Surrogate-model predictions

According to surrogate r²SCAN+rVV10, hexagonal NbAu2(11-20)/rhombohedral NaRhO2(0001) (remark: this method failed a lab check: work of separation) has an interfacial work of separation of 1.1 J m⁻².
At the surrogate r²SCAN+rVV10 level, SiO2(001) [P41212]/monoclinic ScNbO4(110) shows an interfacial work of separation of 2.28 J m⁻².
According to surrogate r²SCAN+rVV10, SiC(111)A [F-43m]/hexagonal GaN(0001)A has an interfacial work of separation of 4.25 J m⁻².
According to surrogate r²SCAN+rVV10, I4/mcm Mo5Ge3(101) on Pm-3m SrTl(111) has an interfacial work of separation of 2.02 J m⁻².
According to surrogate r²SCAN+rVV10, Fd-3m Ti2C(100) on P4/mmm TaRu(101) has an interfacial work of separation of 4.02 J m⁻².
According to surrogate r²SCAN+rVV10, cubic LiZn(110)/rhombohedral B6As(10-11) (remark: this method failed a lab check: work of separation) has an interfacial work of separation of 2.27 J m⁻².
According to surrogate r²SCAN+rVV10, hexagonal Ni3N(0001)/orthorhombic Bi2SiO5(100) (remark: this method failed a lab check: work of separation) has an interfacial work of separation of 1.91 J m⁻².
According to surrogate r²SCAN+rVV10, Be(0001) on NbC(110) (rock salt structure) (remark: this method has passed no lab check, and failed one on pairs that react) has an interfacial work of separation of 3.77 J m⁻².
At the surrogate r²SCAN+rVV10 level, Fm-3m Ni(100) on Im-3m Cr(100) shows an interfacial work of separation of 4.11 J m⁻².
According to surrogate r²SCAN+rVV10, cubic NiAl(110)/rhombohedral NaTmS2(10-14) (remark: this method failed a lab check: work of separation) has an interfacial work of separation of 1 J m⁻².
At the surrogate r²SCAN+rVV10 level, hexagonal GaS(0001)/cubic CaTe(100) shows an interfacial work of separation of 0.23 J m⁻².
According to surrogate r²SCAN+rVV10, P2/c MgWO4(110) on Fm-3m Li2O(111) has an interfacial work of separation of 0.65 J m⁻².